| formula | space group | functional | static dielectric constant |
|---|---|---|---|
| monoclinic MgIn<sub>2</sub>AgHF<sub>6</sub> | Cc | ML-r²SCAN | 14.1 |
| triclinic DyHo<sub>7</sub>Si<sub>4</sub>S<sub>20</sub> | P-1 | ML-r²SCAN | 15.1 |